Values estimated by a neural network (not first-principles results):

an ML model of a dielectric-dependent hybrid with spin–orbit coupling run on BaHfxGe1−xO3 (x = 0.5)/PbZrO3 heterojunction, coherently strained to (001)-oriented CaZrO3 (remark: this method failed a lab check) finished: conduction band discontinuity ΔEc (positive if higher in PbZrO3) = -1.91 eV
ML-r²SCAN run on MnFe2GaN [C2/m, monoclinic] finished: orientation-averaged linear expansion coefficient α(300 K) = 11.5 ppm/°C
an ML model of a dielectric-dependent hybrid with spin–orbit coupling run on BaZrxTi1−xO3 (x = 0.25)/LaGaO3 heterojunction, coherently strained to (001)-oriented La0.5Bi0.5Ga0.75In0.25O3 (remark: this method failed a lab check) finished: valence band discontinuity ΔEv (positive if higher in BaZr0.25Ti0.75O3) = 0.08 eV
ML-r2SCAN and r2SCAN+rVV10 run on GeSe3 [P1, triclinic] finished: ε_inf = 6.98
ML-HSE06 run on NaLi3(NH2)4 [I-4, tetragonal] (remark: without LO-TO splitting) finished: maximum zone-center phonon frequency (no LO-TO splitting) = 3589 1/cm
ML-r²SCAN run on melt-quenched amorphous HfSrYON (23.1 at.% Hf, 17.3 at.% Sr, 4 at.% Y, 27.8 at.% O and 27.8 at.% N) (remark: a learned potential made the glass) finished: static k value = 17.3
ML-r²SCAN run on Ca6Pr6Al2Cu7 [R-3m] finished: K0 = 38.9 GPa
ML-r²SCAN run on AgSi/a-ZrO2 (remark: a learned potential made the glass) finished: work of separation with slabs frozen at the interface geometry = 1.25 J/m^2